Estimates for ideal, clean interfaces

Task: estimate the surrogate r2SCAN+rVV10 result for NbC (110) covered by Ce (111) (remark: this method has passed no lab check, and failed one on pairs that react).
Answer: work of separation 4.13 J/m²

Task: estimate the surrogate r2SCAN+rVV10 result for B6As (0001) (R-3m) on a TiO2 (101) (I4_1/amd) substrate.
Answer: work of separation 2.29 J/m²

Task: estimate the surrogate r2SCAN+rVV10 result for I-42d CuInSe2(101) on P63mc CdS(10-10).
Answer: work of separation 0.59 J/m²

Task: estimate the surrogate r2SCAN+rVV10 result for CuAu (110) (P4/mmm) on a HfGe2 (010) (Cmcm) substrate.
Answer: work of separation 2.76 J/m²

Q: What does surrogate r2SCAN+rVV10 give for MoB2 (01-12) (R-3m) on a TiGa3 (001) (I4/mmm) substrate?
A: The work of separation is 3.63 J/m².

Task: estimate the surrogate r2SCAN+rVV10 result for Fe (110) (Im-3m) on a NiTe2 (0001) (P-3m1) substrate.
Answer: work of separation 2.19 J/m²

Q: What does surrogate r2SCAN+rVV10 give for Mo2N (001) covered by Sr (111) (remark: this method has passed no lab check, and failed one on pairs that react)?
A: The work of separation is 1.7 J/m².

Task: estimate the surrogate r2SCAN+rVV10 result for I4/mcm Fe2B(101) on P4/mmm FePt(001).
Answer: work of separation 4.16 J/m²